Estimated by a model fitted to DFT

Ge in Fd-3m, cobalt migration by the vacancy mechanism, diamond-cubic, on Ge's site, paired with a vacancy of Ge, charge +1 by ML-predicted r2SCAN -> kinetic barrier to long-range diffusion 1.03 eV
Ga2O3 in C2/m, He on interstitial sites, q = 0, β-phase by estimated r2SCAN -> diffusion barrier 0.45 eV
CdTe, interstitially diffusing Co [+3], zinc-blende by ML-estimated HSE06 -> migration energy 0.75 eV
MgO in Fm-3m, interstitial C atoms carrying total charge -2, rock-salt by ML-r2SCAN -> long-range migration barrier 1.88 eV
WSe2, +2 state of Ge interstitial, bulk 2H by ML-HSE06 -> migration barrier 1.39 eV
zircon, ZrSiO4, interstitial Ti in charge state +3 by estimated r2SCAN -> migration barrier 0.55 eV
HfO2 in Pca21, In migration by the interstitial mechanism, polar orthorhombic, charge +1 by ML-estimated r2SCAN -> migration barrier 1.67 eV
La2O3 in P-3m1, migration of interstitial gold, hexagonal, charge +3 by estimated r2SCAN -> migration energy 1.42 eV
GaP in F-43m, As interstitial in the -1 charge state, zinc-blende by estimated HSE06 -> long-range migration barrier 0.98 eV
Cu2O in Pn-3m, interstitially diffusing Zr with charge 0, cuprite by estimated r2SCAN -> activation energy for migration 0.6 eV
GaSb, interstitial Mn atoms, q = +2, zinc-blende by estimated HSE06 -> migration enthalpy 0.64 eV
quartz-type GeO2, H_int [-1] by ML-HSE06 -> migration energy 0.71 eV
Al2O3 in C2/m, migration of interstitial silicon, θ-phase, charge +2 by ML-HSE06 -> migration barrier 0.9 eV
C in Fd-3m, manganese migration by the vacancy mechanism, diamond-cubic, on C's site, paired with a vacancy of C, charge +1 by ML-estimated r2SCAN -> migration barrier 7.97 eV
SnO in P4/nmm, interstitial Hf diffusion, tetragonal, charge +3 by estimated r2SCAN -> migration barrier 1.28 eV
fcc Ag, Sb_Ag–V_Ag complex by surrogate r2SCAN -> migration barrier 0.58 eV
BeO in P63mc, Au interstitial, q = +1, wurtzite by ML-HSE06 -> migration barrier 0.66 eV
Si, 0 state of Cd(Si) diffusing via V(Si), diamond-cubic by ML-predicted r2SCAN -> activation energy for migration 1.98 eV
ZnSe, Pd interstitial, q = +1, zinc-blende by surrogate HSE06 -> kinetic barrier to long-range diffusion 0.24 eV
GaAs in F-43m, Nb migration by the vacancy mechanism, zinc-blende, on Ga's site, paired with a vacancy of Ga, charge -1 by ML-predicted r2SCAN -> migration enthalpy 2.01 eV
4H-SiC, vacancy-assisted Ni on Si sites (with V_Si), q = 0 by ML-estimated r2SCAN -> migration barrier 4.39 eV
Si3N4 in P63/m, 0 state of the Ti interstitial, β-phase by estimated r2SCAN -> activation energy for migration 0.56 eV
TiN, K_N-V_N pair, rock-salt by surrogate r2SCAN -> migration barrier 3.44 eV
ZrO2, Cr atom at an interstitial site in the +2 charge state, monoclinic by surrogate r2SCAN -> migration enthalpy 2.65 eV
CoSi2 in Fm-3m, Fe migration by the vacancy mechanism, fluorite-type, on Si's site, paired with a vacancy of Si by ML-predicted r2SCAN -> rate-limiting migration barrier 1.97 eV
LiTaO3, interstitially diffusing Zr carrying total charge +2, rhombohedral by ML-HSE06 -> migration barrier 2.02 eV
AlN, Ag interstitial in charge state 0, wurtzite by ML-HSE06 -> kinetic barrier to long-range diffusion 0.61 eV
SrTiO3 in I4/mcm, interstitial Ni [+2], tetragonal by estimated r2SCAN -> migration barrier 1.97 eV
CaF2 in Fm-3m, Be migration by the vacancy mechanism, fluorite-type, on Ca's site, paired with a vacancy of Ca, charge -2 by ML-predicted r2SCAN -> energy barrier for diffusion (excluding formation) 1.34 eV
HfSiO4, B_i in the +1 charge state, zircon-type by estimated HSE06 -> hopping barrier for long-range diffusion 0.91 eV
InGaZnO4 (IGZO) in P2/m, #10, vanadium interstitial migration, ordered crystalline, q = +2 by ML-predicted r2SCAN -> migration barrier 1.14 eV
bixbyite Sc2O3, interstitial Cu atom in charge state +1 by ML-r2SCAN -> migration barrier 0.83 eV